Output of a DFT surrogate for possibly hypothetical materials (not first-principles results).

Crystal	Space group	Theory	Static dielectric constant ε0
K₁₂Ti₁₁WS₃₀	P1, No. 1	ML-r2SCAN and r2SCAN+rVV10	15.5
CaMgZn₂F₈	C2, No. 5	ML-r2SCAN meta-GGA	7.5
NaErS2	R-3m	ML-r2SCAN and r2SCAN+rVV10	12.0
Dy₃FeGaS₇	P1̄, No. 2	ML-r2SCAN meta-GGA	17.0
MgCa₃O₄	P4̄3m, No. 215	ML-r2SCAN meta-GGA	7.3
TeO2Cl2	Cmcm	ML-r2SCAN and r2SCAN+rVV10	12.5
Sr2Mn(OH)6	P21/c	ML-r2SCAN+U, with HSE06's ε∞	13.2
K4Sc2PaNb5O20	P21/c	ML-r2SCAN meta-GGA	39.8
CdAl₂Te₄	Pnc2, No. 30	ML-r2SCAN and PBEsol+U	10.1
BiVO4	Pnna	ML-r2SCAN and r2SCAN+rVV10	45.0
Sr₃CaTeO₆	R3̄c, No. 167	ML-PBEsol+U	16.4
K₆V₈Bi₅SbO₃₂	P1̄, No. 2	ML-r2SCAN meta-GGA	19.1
RbLi₂GaO₃	Pnma, No. 62	ML-r2SCANh	9.9
Ba₁₀Zn₅Pd₄O₂₄	P1, No. 1	ML-r2SCAN+U and HSE06	17.9
LaTiF₇	P2₁/c, No. 14	ML-r2SCAN meta-GGA	9.9
Cs₃AuO	P6₃/mmc, No. 194	ML-r2SCAN meta-GGA	10.9
Pb4SrSeS4	P3m1	ML-r2SCAN+rVV10	68
Ba3HfTi2F18	R-3m	ML-r2SCAN meta-GGA	10.6
Rb5Nb2Se4Br9	P1	ML-r2SCAN and r2SCAN+rVV10	6.7
CaNi₃(As₂O₇)₂	P2₁/c, No. 14	ML-r2SCAN+U and HSE06	9.0
FAsGeSe₄	I4̄, No. 82	ML-r2SCANh	8.0
CoMo2F8	Immm	ML-r2SCAN+U and HSE06	5.49
Sm2HoAlO6	Cm	ML-r2SCAN meta-GGA	19.3
RbGaTe₂	I4̄2d, No. 122	ML-r2SCANh	9.3
PtTa₂O₆	C2/c, No. 15	ML-r2SCAN+U and HSE06	24.4
FeAlF₆	R3, No. 146	ML-r2SCAN+U and HSE06	6.32
Bi₄P₂O₁₁	I4/m, No. 87	ML-HSE06 hybrid DFT	45.0
Gd₃LuPa₄O₁₆	P4̄m2, No. 115	ML-r2SCAN meta-GGA	25.7
RbZnAsO₄	P2₁/c, No. 14	ML-r2SCAN meta-GGA	6.6
CuCa₉O₁₀	P1̄, No. 2	ML-r2SCAN+U and HSE06	15.9
Na₃LiBe₂F₈	C2/c, No. 15	ML-r2SCAN meta-GGA	7.1
TaVO4	I41md	ML-PBEsol+U	48.3